Estimates from a network trained on simulations for possibly hypothetical materials:

La2ZrCdCoS7 (#11) by ML-r2SCAN -> electron effective mass 4.4 m_e
MgHg7Se8 (#216) by ML-r2SCAN, without spin-orbit coupling, over all directions -> electron effective mass 0.050 m_e
MgZrSc2SnF14 (#2) by ML-r2SCAN -> electron effective mass 8.9 m_e
Be2PtRhF11 (Pbcn) by ML-r2SCAN -> electron effective mass 7.0 m_e
RbAg2PSeS3 (#7) by ML-r2SCAN, over all directions -> electron effective mass 0.36 m_e
Zn(HF)2(VF6)2 (I4/mmm) by ML-r2SCAN+rVV10 -> electron effective mass 14.7 m_e
La2Ag2O2SeS (P1) by ML-r2SCAN -> electron effective mass 0.41 m_e
Ba3Zn5Y2O11 (#216) by ML-r2SCAN -> electron effective mass 0.41 m_e
NaLi2Si9As3S6 (P-1) by ML-r2SCAN+rVV10 -> electron effective mass 0.57 m_e
Al2In7Ga7Se8S16 (#36) by ML-r2SCAN+rVV10 -> electron effective mass 0.262 m_e
FeOs3(PO4)6 (P-1) by ML-r2SCAN+U -> electron effective mass 5.2 m_e
PbZnCdF6 (#163) by ML-r2SCAN -> electron effective mass 0.65 m_e